A fitted model's guesses for real and hypothetical materials:

compound, space group, system, theory, remark, result
Ca16Hf15TeO48, P-1, (001) surface, ML-r2SCAN, -, ionization potential 4.27 eV
Ba10PIrAu2, Imm2, -, ML-PBEsol, -, resistivity at 300 K 124 μΩ cm
SrY2IrO6, P21/c, -, ML-PBEsol+U, without LO-TO splitting, top optical phonon 663 cm⁻¹
Mn2ScSbO6, R3, "(2-1-16) surface, from the bulk band edges", ML-r2SCAN, -, ionization potential 5.56 eV
LiLa3SiS7, P63, -, ML-r2SCAN, -, electronic permittivity by r2SCAN 6.13
NiCdGeO4, Pnma, carriers: electrons, ML-HSE06 with spin-orbit coupling where it matters, -, mean electron mass 0.31 electron masses
amorphous SiO2/HfO2 with an oxide layer of 75% Sr and 25% U, -, -, ML-r2SCAN, a learned potential made the glass; this method failed a lab check; the HfO2 is largely crystalline, threshold shift -0.749 V
Cu2ScCrO4, P-3m1, -, ML-r2SCAN+U, -, shear modulus 54 GPa